Rough figures, taken from calculations and perturbed at random.

Entry for Cl_i at the Si0.5Ge0.5/Ge(001) heterointerface (1.55×10¹⁴ atoms/cm²) (remark: the alloy is an ordered stand-in): approximate r²SCAN interfacial segregation energy relative to bulk Si0.5Ge0.5 = about 0.0 eV.
The approximate r²SCAN data give the relative energy (Ge site in the 3rd Ge atomic layer vs. main interface site) for B in place of Ge or Si at the interface of Si0.5Ge0.5 on Ge(001) (1.55×10¹⁴ per cm²) (remark: the alloy is an ordered stand-in) as -0.06 eV.
Going by approximate r2SCAN+rVV10, the work of separation for a film of Ru(0001) on Sr-ended cubic perovskite-structured SrVO3(001) should be about 1.2 J m⁻².
For Ga for Si in the film (site 8, with 7 Ti and 2 Si as neighbours) at a contact of amorphous Ti0.50Si0.50 on Si, sample 15, approximate r2SCAN (VASP, relaxed) gives the shift in the Schottky barrier for electrons as 0.00 eV.
In approximate r2SCAN (VASP, unrelaxed), the shift in the Schottky barrier for electrons associated with a-Ti0.50Si0.50/Si interface model 14 with P_Si in plane 3 (site 4, 4 Si in the first shell) is about -0.33 eV.
The entry for S migration by the vacancy mechanism in SnO2 (P42/mnm, rutile, on O's site, paired with a vacancy of O, charge +2) records the approximate HSE06 E_mig along [0 0 1] as about 2.52 eV.
For trigonal SiO2(10-10) contacted by La10Si8O3(10-10) (remark: this method failed a lab check: a barrier's change between two metals on one substrate), the p-type SBH at the approximate r2SCAN+rVV10 with HSE06 band edges level of theory is about 5.14 eV.
Note that the approximate dielectric-dependent hybrid with spin–orbit coupling band offset VBM(first layer) − VBM(second layer) for β-Al1.5In0.25Ga0.25O3/β-AlIn0.25Ga0.75O3 on β-Al1.5In0.25Ga0.25O3(001) (remark: this method failed a lab check: barrier for holes) is -0.3 eV.
For Ta(i) diffusion in BeO (P6_3mc, no. 186, wurtzite, charge state +5) (remark: r2SCAN's barrier changed by +0.32 eV from the smaller supercell to the larger, so it may not be converged in the cell's size; In r2SCAN another form that isn't compact lies up to 0.2 eV below the one that the barrier counts from), approximate r²SCAN gives the upper bound on the 3D migration barrier as about 1.93 eV.
Turning to a MgSe(100)/SnO2(100) heterostructure, the approximate r2SCAN+rVV10 with HSE06 band edges band offset CBM(film) − CBM(substrate) amounts to 2.66 eV.
If approximate r²SCAN is used for Li(i) diffusion in Al2O3 (C2/m, no. 12, θ-phase, charge state +1), the resulting upper-bound migration energy Em parallel to the (2 0 -1) plane is about 0.6 eV.
The approximate HSE06 functional places the metastable double donor level (+/2+) above Ev for the Va(Sb)–Be(Ga) center in GaSb at 0.6 eV.
Here the migration barrier for 3D diffusion for vacancy-assisted diffusion of substitutional Sn on Nb sites in Nb is given by approximate r²SCAN as about 0.94 eV.
Approximate r2SCAN+rVV10 with HSE06 band edges n-type SBH for the Pt(110)/1L-InSe contact (remark: this method failed a lab check: a barrier's change between two contacts, against spectra): about 0.59 eV.
When Ga on In's site next to Mo on In's site in bixbyite In2O3 (Ia-3) is treated with approximate r²SCAN, the lowest obtained energy ΔE_min at 5.08 Å defect spacing and charge +3, measured from the closest-pair configuration is about 0.39 eV.
As for the N(i)–Sn(Hf) center in monoclinic HfO2 (remark: Sn_Hf–N_i(+5) may not be converged), the transition level (3+/5+) below Ec with approximate HSE06 comes out at 5.62 eV.
If you need the band offset VBM(bottom layer) − VBM(top layer) for the 2D heterostructure MgBr2/WTeSe (remark: this method failed a lab check: barrier for holes), approximate r2SCAN+rVV10 with HSE06 band edges gives 2.9 eV.
The approximate HSE06 prediction for the solute segregation energy ΔE_seg referenced to a bulk-like site in Ge of Na as an interstitial at the interface of GaAs on Ge(001) (1.55×10¹⁴ per cm²) is about 0.0 eV.
